{"formula": "CsAsCl4", "sg": "P-1", "xc": "ML-HSE06", "estimated Eg [eV]": 4.40}
{"formula": "TlIn8Al7As16", "sg": "I-42m, no. 121", "xc": "ML-HSE06", "estimated Eg [eV]": 1.23}
{"formula": "In2PbSe", "sg": "I-42d, no. 122", "xc": "ML-HSEsol", "estimated Eg [eV]": 0.00}
{"formula": "Cu2F5", "sg": "P-1", "xc": "ML-HSE06", "estimated Eg [eV]": 1.17}
{"formula": "Ba2SrY6O12", "sg": "R-3c, no. 167", "xc": "ML-HSE06", "estimated Eg [eV]": 4.94}
{"formula": "KCd2IBr4", "sg": "C2/m, no. 12", "xc": "ML-HSE06", "estimated Eg [eV]": 3.43}
{"formula": "Al2TeS2", "sg": "I4_1md, no. 109", "xc": "ML-HSEsol", "estimated Eg [eV]": 3.54}
{"formula": "Sr3Al3NbGe2O14", "sg": "P321", "xc": "ML-GW (G0W0 from r2SCAN)", "estimated Eg [eV]": 6.55}
{"formula": "V3In13Mo12O49", "sg": "Cmcm, no. 63", "xc": "ML-HSE06", "estimated Eg [eV]": 1.84}
{"formula": "In3Ru7Br8Cl17", "sg": "Ama2, no. 40", "xc": "ML-HSE06", "estimated Eg [eV]": 1.15}
{"formula": "Na2Tm2US6", "sg": "C2/m, no. 12", "xc": "ML-HSE06", "remark": "4f levels left out", "estimated Eg [eV]": 2.71}
{"formula": "Sr2Te3O7(TeO3)", "sg": "Pnma", "xc": "ML-HSE06", "estimated Eg [eV]": 4.18}
{"formula": "Li3Y2AcS6", "sg": "P-1, no. 2", "xc": "ML-HSE06", "estimated Eg [eV]": 3.17}
{"formula": "Th2Te3H22C6Br10", "sg": "Pm", "xc": "ML-HSE06", "estimated Eg [eV]": 2.71}
{"formula": "K2LiGaSb2", "sg": "Ibam, no. 72", "xc": "ML-HSE06", "estimated Eg [eV]": 1.00}
{"formula": "CuMgNiF6", "sg": "P-1", "xc": "ML-HSE06", "estimated Eg [eV]": 4.44}
{"formula": "SrHo2Te4", "sg": "Pnma, no. 62", "xc": "ML-HSE06", "remark": "4f levels left out", "estimated Eg [eV]": 1.39}
{"formula": "Ca6Bi3As", "sg": "P-3m1", "xc": "ML-HSE06", "estimated Eg [eV]": 1.04}
{"formula": "K2HfSnS4", "sg": "P1", "xc": "ML-HSE06+D3", "estimated Eg [eV]": 1.81}
{"formula": "CsCaVS4", "sg": "P1, no. 1", "xc": "ML-HSE06", "estimated Eg [eV]": 2.40}
{"formula": "Au2ZnAsTe2Se2", "sg": "C2", "xc": "ML-HSE06", "estimated Eg [eV]": 0.00}
{"formula": "Sr3GaP3", "sg": "Cmce, no. 64", "xc": "ML-HSE06", "estimated Eg [eV]": 1.44}
{"formula": "Fe2ScSbS5", "sg": "P2_1/m, no. 11", "xc": "ML-HSE06", "estimated Eg [eV]": 1.55}
{"formula": "SrNiP2O7", "sg": "P2_1/c, no. 14", "xc": "an ML model of an optimally tuned hybrid with spin-orbit coupling", "estimated Eg [eV]": 7.25}
{"formula": "V3Sn3MoF15", "sg": "Cc, no. 9", "xc": "ML-HSE06", "estimated Eg [eV]": 2.38}
{"formula": "LiMg2(SO3)2(OH)·H2O", "sg": "P-1", "xc": "ML-HSE06", "estimated Eg [eV]": 6.62}
{"formula": "BaBeClN", "sg": "R-3c", "xc": "ML-HSE06", "estimated Eg [eV]": 3.44}
{"formula": "C8H12SrN2O8", "sg": "P2_1/c, no. 14", "xc": "ML-HSE06", "estimated Eg [eV]": 5.90}
{"formula": "Cu5V3O12F", "sg": "P63/m", "xc": "ML-HSE06", "estimated Eg [eV]": 3.35}
{"formula": "Cu3Ga3Al2P2Se6", "sg": "I-43m", "xc": "ML-HSE06", "estimated Eg [eV]": 1.85}
{"formula": "Ba2IrTaO6", "sg": "P6_3/mmc, no. 194", "xc": "ML-HSE06", "estimated Eg [eV]": 3.35}
{"formula": "In4TiO8", "sg": "C2/m, no. 12", "xc": "ML-DD-r2SCANH with spin-orbit coupling", "estimated Eg [eV]": 4.35}